Machine-learning estimates for known or invented materials:

| Compound | Space group | Theory | Formation energy [eV atom⁻¹] |
|---|---|---|---|
| Ca$_{2}$Cu[Ga(OH)$_{4}$]$_{2}$(OH)$_{4}$ | No. 2 | ML-DFT-r2SCAN | -1.54 |
| Ba₆IrBi₂ | P2₁/c | ML-r2SCAN+rVV10 | -0.72 |
| La$_{6}$Ga$_{3}$Si$_{2}$Te$_{6}$ | No. 70 | ML-r2SCAN+rVV10 | -1.34 |
| K3Ni2F7 | I4/mmm | ML-r2SCAN+U | -2.73 |
| SrCdZn$_{2}$S$_{4}$ | No. 121 | ML-DFT-r2SCAN | -1.18 |
| Rb$_{4}$ZrMn$_{3}$Sn$_{3}$S$_{13}$ | No. 143 | ML-r2SCAN+rVV10 | -1.13 |
| La$_{2}$Rh$_{4}$Bi$_{3}$Ga | No. 115 | ML-DFT-r2SCAN | -0.67 |
| NaPaN2 | R-3m | ML-DFT-r2SCAN | -1.42 |
| Si$_{3}$As$_{4}$Se$_{6}$S$_{4}$ | No. 79 | ML-r2SCAN+rVV10 | -0.34 |
| Ag$_{3}$V$_{4}$Te$_{8}$ | No. 160 | ML-DFT-r2SCAN | -0.36 |
| Na$_{4}$As$_{3}$ | No. 63 | ML-r2SCAN+rVV10 | -0.48 |
| Sr2SnSb7Ir7Au8 | P4/mmm | ML-DFT-r2SCAN | -0.27 |
| BaNiNpN6 | C2 | ML-r2SCAN+U | -0.53 |
| AgSbP$_{2}$Se$_{6}$ | No. 4 | ML-DFT-r2SCAN | -0.18 |
| Sc2V3B6 | Cmmm | ML-DFT-r2SCAN | -0.79 |
| AlGe$_{2}$VO$_{8}$ | No. 65 | ML-DFT-HSE06 | -2.12 |